Surrogate-model predictions

We ran estimated r2SCAN+rVV10 on AuSn(10-10) (P63/mmc)/SrZrO3(010) (Pnma) (remark: this method failed a lab check: work of separation) and found that its work of separation (WoS) is 0.82 J/m2.

When Si(100) (Fd-3m)/BaSe(100) (Fm-3m) is calculated with estimated r2SCAN+rVV10, the work of separation (WoS) is 0.71 J/m2.

When RhSi(110) (P213)/Ta(110) (Im-3m) is calculated with estimated r2SCAN+rVV10, the work of separation (WoS) is 4.35 J/m2.

When BaAgP(10-10) (P63/mmc)/Sr2TiO4(001) (I4/mmm) is calculated with estimated r2SCAN+rVV10, the work of separation (WoS) is 0.6 J/m2.

We ran estimated r2SCAN+rVV10 on LaTe(100) (Fm-3m)/KN3(112) (I4/mcm) (remark: this method failed a lab check: work of separation) and found that its work of separation (WoS) is 0.64 J/m2.

We ran estimated r2SCAN+rVV10 on NbTe4(110) (P4/mcc)/AuZn(110) (Pm-3m) and found that its work of separation (WoS) is 0.78 J/m2.

When YAg(110) (Pm-3m)/Hf5Te4(110) (I4/m) is calculated with estimated r2SCAN+rVV10, the work of separation (WoS) is 1.54 J/m2.

We ran estimated r2SCAN+rVV10 on RbHgF3(100) (Pm-3m)/XeF2(101) (I4/mmm) and found that its work of separation (WoS) is 0.34 J/m2.

We ran estimated r2SCAN+rVV10 on Cu2O(110) (Pn-3m)/InF3(01-12) (R-3c) and found that its work of separation (WoS) is 0.74 J/m2.

When ScF3(110) (Pm-3m)/AgAlO2(10-10) (P63/mmc) is calculated with estimated r2SCAN+rVV10, the work of separation (WoS) is 0.69 J/m2.

When MgPd(111) (Pm-3m)/CaF2(111) (Fm-3m) is calculated with estimated r2SCAN+rVV10 (remark: this method failed a lab check: work of separation), the work of separation (WoS) is 0.54 J/m2.

When ZrMo2(111) (Fd-3m)/CaGe2O5(010) (P-1) is calculated with estimated r2SCAN+rVV10 (remark: this method failed a lab check: work of separation), the work of separation (WoS) is 2.67 J/m2.

When Fd-3m Bi2Ru2O7(111) on P63/mmc SrCuAs(0001) is calculated with estimated r2SCAN+rVV10 (remark: this method failed a lab check: work of separation), the work of separation (WoS) is 1.75 J/m2.

We ran estimated r2SCAN+rVV10 on the V(110)/B-terminated Mo2B(001) interface (remark: this method has passed no lab check, and failed one on pairs that react) and found that its interfacial cleavage energy is 5.67 J/m2.

We ran estimated r2SCAN+rVV10 on AuSn(10-10) (P63/mmc)/Li2O(111) (Fm-3m) (remark: this method failed a lab check: work of separation) and found that its work of separation (WoS) is 0.52 J/m2.

When the V(110)/MgB-terminated MgB2(10−14) interface is calculated with estimated r2SCAN+rVV10 (remark: this method has passed no lab check, and failed one on pairs that react), the interfacial cleavage energy is 3.82 J/m2.

When BeTe(100) (F-43m)/AlAs(100) (F-43m) is calculated with estimated r2SCAN+rVV10, the work of separation (WoS) is 2 J/m2.

We ran estimated r2SCAN+rVV10 on NiAs(10-10) (P63/mmc)/Li2S(111) (Fm-3m) (remark: this method failed a lab check: work of separation) and found that its work of separation (WoS) is 0.42 J/m2.

When PdHg(111) (P4/mmm)/VP(10-10) (P63/mmc) is calculated with estimated r2SCAN+rVV10, the work of separation (WoS) is 2.11 J/m2.

When ScNbO4(010) (P2/c)/CdTe(110) (F-43m) is calculated with estimated r2SCAN+rVV10, the work of separation (WoS) is 0.33 J/m2.

We ran estimated r2SCAN+rVV10 on LaB6(111) (Pm-3m)/Pt(111) (Fm-3m) and found that its work of separation (WoS) is 3.42 J/m2.

When YCu5(0001) (P6/mmm)/CdZnTe2(100) (P-4m2) [zincblende (110)] is calculated with estimated r2SCAN+rVV10 (remark: this method failed a lab check: work of separation), the work of separation (WoS) is 1.47 J/m2.

When P42/mnm TaO2(100) on Fddd Ag2SO4(001) is calculated with estimated r2SCAN+rVV10 (remark: this method failed a lab check: work of separation), the work of separation (WoS) is 1.53 J/m2.

We ran estimated r2SCAN+rVV10 on Pm-3m LuMg(100) on Fm-3m LaN(100) (remark: this method failed a lab check: work of separation) and found that its work of separation (WoS) is 2.7 J/m2.